At the ML-r2SCAN level, GaSc2N3 in Pmn2_1 shows a universal anisotropy index (5G_V/GR + KV/KR − 6) of 0.91. According to ML-r²SCAN+rVV10, KN in P2_12_12_1 has a hole density-of-states effective mass of 7.0 m_0. According to ML-r²SCAN+rVV10, Ta2Te8Pt3S5 in Cmcm has a plasma frequency along the direction where it is lowest of 0.36 eV. At the ML-r²SCAN with HSE06's shift level, Al19.4Mg16.3Sr4.4Y4O55.8 glass (remark: a learned potential made the glass; this method failed a lab check) shows a refractive index at 633 nm of 1.712. According to ML-r2SCAN, InAu2Mg7 in I4/mmm has an elastic modulus c12 of 32 GPa. At the ML-r²SCAN with HSE06 band edges level, CdSe(000-1) contacted by ScP (remark: this method failed a lab check) shows a p-type Schottky barrier of 1.28 eV. According to ML-r²SCAN+rVV10, PdCaSb in I4_1md has a VLT (10 nm film) of 39.2 %. At the ML-r²SCAN and r²SCAN+rVV10 level, AgH4AsO8S in P2_1 shows a n of 1.654.